All values below are estimates from a machine-learned model of what the named method would give, not calculations or measurements. Some random noise has been added.

For an extra S atom between lattice sites at an interface site in the amorphous La0.8Si0.2O1.6/Si(001) stack (remark: an idealized interface; a learned potential made the glass), the energy of segregation (dopant at the optimal interface site minus dopant in the semiconductor) expected from ML-r2SCAN is -4.1 eV.
Our ML-HSE06 estimate of the pair stabilization energy (energy saved by combining two neutral defects into a neutral complex) for Br on the As sublattice with one Br atom in place of a host As atom as its nearest neighbour in zinc-blende GaAs is 0.2 eV.
The relaxed work of separation (cost per unit area of detaching the film, with the impurity on the more favourable face) for Rh(111) on olivine-type BeAl2O4(100) with 1/2 ML of Zr trapped beneath the film (remark: this method failed a lab check: a work of adhesion's change between two substrates), according to ML-r2SCAN+rVV10, is about 3.6 J/m2.
For La(111) deposited over 10.7 atoms of H per square nanometre on rock salt-type TaC(110) (remark: not checked against measurements), the relaxed work of separation (cost per unit area of detaching the film, with the impurity on the more favourable face) at the ML-r2SCAN level of theory is about 3.44 J/m2.
As for the Ti interstitial at an interface site in the MoSi2/Ge(110) stack (remark: an idealized interface), the segregation energy (minimum dopant energy over interface sites minus its energy within the semiconductor) with ML-r2SCAN comes out at -2.3 eV.
The value we adopt for the ML-HSE06 neutral complex binding energy of F at a site normally held by O paired with La occupying one Zn site at nearest-neighbour distance in ZnO is 0.5 eV.
The ML-HSE06 prediction for the neutral-state binding energy of the nearest-neighbour configuration of Cr on the Ge sublattice and the Fe_Ge substitutional defect in Ge (Fd-3m) is 1.42 eV.
For a defect pair in Si (Fd-3m) with one Ni atom in place of a host Si atom next to an extra C atom between lattice sites, the defect binding energy (pair and separate parts all uncharged, positive means bound) at the ML-HSE06 level of theory is about 2.1 eV.
When substitutional B at the junction of Pt and SiGe(001) (remark: an idealized interface) is treated with ML-r2SCAN, the bulk-to-interface segregation energy is -0.29 eV.
